Rough figures, taken from calculations and perturbed at random

| Crystal | Space group | Case | Theory | Remark | (−2/−1) defect level below the bottom of the conduction band [eV] |
|---|---|---|---|---|---|
| HfO2 | Pca21 | F on O's site next to Si on Hf's site | approximate DFT-HSE06 | some electrons of F_O–Si_Hf(-2) may be the host's own | 0.45 |